Estimated by a model fitted to DFT

{"compound": "wurtzite AlN", "system": "nearest-neighbour configuration of one N atom in an interstitial position and substitutional Ca on the Al site", "method": "estimated HSE06", "remark": "shallow levels aren't counted", "E_C − ε(-1/-2) [eV]": 2.18}